crystal	functional	interface energy [J/m²]
NiBi₂/AlGaN₂(0001) contact	ML-r2SCAN meta-GGA	1.44